formula & space group & method & result \\
\hline
orthorhombic SrZnBiTaO$_{6}$ & P222, orthorhombic & ML-r2SCAN shifted to the HSE06 gap + spin-orbit coupling & direct contribution to the absorption coefficient at 589 nm 0.0 per μm \\
tetragonal PdMg$_{4}$ & P4$_{2}$/m, tetragonal & ML-r²SCAN & r.m.s. Fermi speed 8.3 ×10⁵ m/s \\